A fitted model's guesses for known or invented materials (not calculations)

With ML-RPBE, we obtain for the (112) surface of NiSc3 in I4/mmm a *CO adsorption energy ΔE from RPBE of -2.77 eV.